Task: estimate the ML-r2SCAN+rVV10 result for Im-3m K(111) on P3221 SiO2(10-10) (remark: this method failed a lab check).
Answer: work of separation 1.77 J m⁻²

Task: estimate the ML-r2SCAN+rVV10 result for orthorhombic Bi₂SiO₅(100) with a cubic NaF(100) overlayer (remark: this method failed a lab check).
Answer: work of separation 0.64 J m⁻²

Task: estimate the ML-r2SCAN+rVV10 result for tetragonal Ba₄Sb₂O(001) with a rhombohedral Sb₂Te₃(0001) overlayer (remark: this method failed a lab check).
Answer: work of separation 0.45 J m⁻²

Q: What does ML-r2SCAN+rVV10 give for cubic GaAs(100) with a cubic Mg₂Si(111) overlayer (remark: this method failed a lab check)?
A: The work of separation is 1.11 J m⁻².